Estimates, from a fitted model

For each compound: ML-estimated total thermal conductivity [W m⁻¹ K⁻¹]; ML-estimated hardness [GPa]
niobium silver oxide NbAg7O6 (Pc) | 0.80 2.1
cadmium barium fluoride Cd0.84Ba0.16F2 | 1.48 1.8
Ta3Te3Se | 1.54 3.1
Ca0.9955Pr0.003Ti0.6Zr0.4O3 | 2.82 9
barium iron ruthenium arsenide BaFe1.9Ru0.1As2 (Fmmm) | 2.30 3.5
R-3 ScGeSe3 | 2.89 2.3
Bi2MgO4 | 2.16 4.2
intermetallic Ga2Os | 7.7 7.1
bismuth antimonide (BiSb) | 10.5 0.33
nickel copper sulfide NiCu2S2 | 3.15 1.9
strontium cadmium tin oxide SrCdSnO4 | 2.69 6.1
Cu3NbS3.91Se0.09 | 3.77 3.3
K2.85Li0.15B6BrO10 | 2.07 4.5
chromium tin telluride CrSnTe3 | 1.20 1.8
CaY4MgRu6O20 | 2.72 13
Tl7AsS6 | 0.419 0.46
F-43m CuMgGa | 67 5.9
Ca4BiB3O10 | 1.72 5.8
lutetium gallium lead oxide LuGa3Pb2O8 | 1.83 5.6
chromium germanide CrGe2 (P6222) | 4.07 5.2
Se0.03Y0.97CuPb | 2.70 3.1
Si0.96Sn0.04 | 36.1 9
Im-3 LaMn4P12 | 6.8 10
Cs0.88Ag0.1Bi0.9Pb0.1Te2 | 0.391 0.70